# ML estimates for known or invented materials (not calculations)

crystal  symmetry  system  functional  remark  result
zirconium tantalum germanium oxide glass (Ta/(Zr+Ta+Ge) = 0.33, Ge/(Zr+Ta+Ge) = 0.08)  -  -  ML-r2SCAN meta-GGA  a learned potential made the glass  εs 20
CaTeSn  P-62m, no. 189  -  ML-r2SCAN meta-GGA  -  bulk resistivity at room temperature 72 uOhm cm
Sn  I41/amd  dilute Bi solute  ML-r2SCAN meta-GGA  -  impurity solution energy relative to its pure element 0.2 eV
NiS(11-20) contact on CaS(100)  -  -  ML-r2SCAN+rVV10 with HSE06 band edges  this method failed a lab check  Schottky barrier Φn 2.3 eV
thulium manganite  R3, no. 146  -  ML-r2SCAN+U  -  ΔHf -3.0 eV atom⁻¹
MgPTe3  R-3, no. 148  temperature: 300  ML-r2SCAN meta-GGA  -  mean κ_lat at 300 K with no phonon–isotope scattering (r2SCAN phonon BTE) 2.3 W/m-K
film of Sb(0001) on Cu2O(111) (cuprite type)  -  -  ML-r2SCAN+rVV10  this method failed a lab check  interfacial work of separation 0.8 J/m²
Bi2P4O13  C2/c  C on O's site  ML-DD-RSH-CAM  further charges may be stable  (0/-1) CTL above the VBM 4.2 eV
film of Cr(110) on Al-terminated V2AlC(0001) (211 MAX type)  -  -  ML-r2SCAN+rVV10  this method failed a lab check  interfacial work of separation 3.8 J/m²
Li2Te(110)/KHoS2(0001) stack  -  -  ML-r2SCAN+rVV10  this method failed a lab check  interfacial work of separation 0.2 J/m²
Bi23IrO37  P1, no. 1  -  ML-r2SCAN meta-GGA  -  predicted band gap Eg 0.9 eV
Sb3AsSe6  P3121, no. 152  -  ML-HSE06 hybrid DFT  -  predicted band gap Eg 1.0 eV